Estimates from a network trained on simulations for materials that may not exist (not first-principles results).

KSc5Hg3PbS12 (91-1) (C2/m) (from the bulk band edges) was studied in ML-HSE06, where its ionization potential equals 5.92 eV.
Within ML-r2SCAN, the (20-23) surface of MoRe2B6 (P63/mmc) is found to have a vacuum work function of 4.80 eV.
bismuth tungsten oxide (Bi2WO6) (Pmn2_1) was studied in ML-r2SCAN, where its electronic part of the relative permittivity (εel) equals 5.64.
Gd on Ba's site in BaAl2C2 (I4/mcm) was studied in ML-HSE06 (remark: further charges may be stable; 4f levels left out), where its E(+/0) - E_VBM equals 0.98 eV.
Within ML-r²SCAN, quasi-harmonic to first order, zirconium titanium nitride (ZrTi4N3) (P6_3/mmc) is found to have an average linear CTE at 300 K (r2SCAN) of 6.5 ×10⁻⁶ K⁻¹.
Within ML-r²SCAN+U, LuMn2V4Ni4O19 (P2_1) (300 K) is found to have a lattice thermal conductivity without isotope scattering of 4.1 W/m-K.
Within ML-HSE06, the Ga-Ni-Ag-Pt compound GaNi8AgPt6 (P321) is found to have an estimated electronic band gap of 0.00 eV.
(Ga,Y)Ox-inserted amorphous SiO2/HfO2 (inserted cations: 50% Ga, 50% Y) was studied in ML-r2SCAN (remark: a learned potential made the glass; this method failed a lab check; the HfO2 is largely crystalline), where its change in threshold voltage equals -0.173 V.
Within ML-r2SCAN, the (051) facet of Ho-Y compound Ho2Y (Immm) is found to have a vacuum work function of 3.17 eV.
scandium gallium nitride (ScGa2N3) (Pmn2_1) was studied in ML-r²SCAN+rVV10, where its formation energy per atom equals -1.10 eV/atom.
Within ML-r²SCAN+rVV10 with HSE06 band edges, MgTe2(100) on Ba4As2O(001) is found to have a valence band offset ΔEv (positive if lower in Ba4As2O) of -0.57 eV.
barium gallium oxide (Ba3GaO) (Pnma) was studied in ML-r²SCAN+rVV10, where its estimated electronic band gap equals 0.00 eV.
Within ML-r²SCAN+rVV10, a Pt(111)/Sc5Si3(10-10) junction (remark: this method failed a lab check) is found to have a W_sep of 5.12 J m⁻².
Within ML-r²SCAN with hybrid band edges, a-Ca0.8Ga0.2O1.1 deposited on 1L WSe2 (remark: a learned potential made the glass; this method failed a lab check) is found to have a CBO (Ca0.8Ga0.2O1.1 relative to WSe2) of 2.34 eV.
Within ML-r2SCAN, SrCaYBiO6 (101) (P-4n2) is found to have an ionization potential of 4.72 eV.
Within ML-r²SCAN+rVV10, amorphous P15Si10Te40S35 (remark: a learned potential made the glass) is found to have a mass per unit volume of 3.80 g/cm³.